All results below come from a machine-learned surrogate that estimates what the named method would give; none is a calculation or measurement. Some random noise has been added.

For reference, the ML-r2SCAN segregation energy (energy change on moving the dopant from inside the semiconductor to its most stable interface site) for Pd at an interstitial site at the interface that Ge(110) forms with Sr5Ge3 (remark: an idealized interface) is -2.0 eV.
The ML-r2SCAN value of the segregation energy per atom (most stable interface position minus a position inside the semiconductor) for one Hf atom in an interstitial position at the junction of ScNi2Ga and Si(110) (remark: an idealized interface) is -2.5 eV.
Within the ML-r2SCAN approximation, the segregation energy (dopant energy at the best interface site minus that inside the semiconductor) for the As_Ge substitutional defect at the plane of contact between GdSi2 and Ge(100) (remark: an idealized interface) takes the value about -2.1 eV.
Within ML-r2SCAN, the best-site segregation energy (interface minus semiconductor interior) for Li at an interstitial site at the plane of contact between YIn3 and Si(100) (remark: an idealized interface) comes to -0.7 eV.
Using ML-r2SCAN, we find that the interfacial dopant segregation energy for an extra Cu atom between lattice sites in the interfacial region of PtSi/Ge(111) (remark: an idealized interface) is about -1.13 eV.
Estimated best-site segregation energy (interface minus semiconductor interior) for the Mn interstitial placed at the MoN (rock salt)-on-Si(110) interface (remark: an idealized interface) (ML-r2SCAN): about -1.0 eV.
This section concerns Hf at an interstitial site at an interface site in the ZrVSi (relaxed from COD 9008332)/Ge(110) stack (remark: an idealized interface), whose segregation energy (minimum dopant energy over interface sites minus its energy within the semiconductor) in ML-r2SCAN is about -3.53 eV.
